# Neural-network predictions for real and hypothetical materials (not simulated directly)

| Compound | Symmetry | Method | E_coh per atom [eV per atom] |
|---|---|---|---|
| NbRuSe4 | Pmn21 | ML-r²SCAN+rVV10 | 4.78 |
| TlZnRhF6 | Imma, #74 | ML-r²SCAN | 3.68 |
| Hf4Sc10TaNb2N17 | Imm2, #44 | ML-r²SCAN | 6.94 |
| Ti2PAu | P4/mmm, #123 | ML-r²SCAN | 4.90 |
| Th13O14S12 | P-3m1 | ML-r²SCAN+rVV10 | 7.40 |
| CrNbRu2 | Fm-3m, #225 | ML-r²SCAN | 5.81 |
| Hg4CdTeS4 | I-4, #82 | ML-r²SCAN+rVV10 | 2.17 |
| AgH31C32NO8 | C2/m, #12 | ML-r²SCAN+rVV10 | 5.01 |
| Hf6Zn6C | Fd-3m | ML-r²SCAN+rVV10 | 4.91 |
| Rb2Ir2S7 | I41md, #109 | ML-r²SCAN | 3.91 |
| HfMoGa | Imma, #74 | ML-r²SCAN | 5.31 |
| SrRu4Sb12 | Im-3 | ML-r²SCAN | 3.74 |
| CsZr4Ti12Ni2Sn2 | Cmmm, #65 | ML-r²SCAN | 4.73 |
| Zr6GaSi | P1, #1 | ML-r²SCAN | 5.66 |
| ScZrCoAg | F-43m, #216 | ML-r²SCAN | 4.45 |
| Rb3Ag3CuF8 | R-3m | ML-r²SCAN | 3.41 |
| LiAl3Ta2S8 | Imm2, #44 | ML-r²SCAN | 4.94 |
| Hg3Cd3Se4S2 | R-3, #148 | ML-r²SCAN+rVV10 | 2.35 |
| Sc2PtAl8 | P4/mmm, #123 | ML-r²SCAN | 4.46 |
| LaAuAl | Pnma, #62 | ML-r²SCAN | 4.49 |
| Cs3Rb2LiBr6 | C2/m, #12 | ML-r²SCAN+rVV10 | 3.12 |
| Er2W2O9 | Cmmm, #65 | ML-r²SCAN | 6.83 |
| Pd8AgAs2 | Cm, #8 | ML-r²SCAN | 4.04 |
| NaPa(NbO4)2 | I-4m2, #119 | ML-r²SCAN | 6.68 |
| BaAuZnO3 | Cm, #8 | ML-r²SCAN | 4.17 |
| Ag3MnF7 | P4/mbm, #127 | ML-r²SCAN+rVV10 | 3.61 |
| NaAg3Sn6Bi9Pd3Se2 | C2, #5 | ML-r²SCAN+rVV10 | 3.21 |
| CsRbTl2I4 | C2 | ML-r²SCAN+rVV10 | 2.68 |
| (BF3)(PF3) | P21, #4 | ML-r²SCAN+rVV10 | 4.67 |
| Ba2ErCu4O8 | Cmmm, #65 | ML-r²SCAN | 5.00 |
| Ga3C | P1, #1 | ML-r²SCAN | 3.99 |
| Sr2Ir2Cu | Immm | ML-r²SCAN | 4.59 |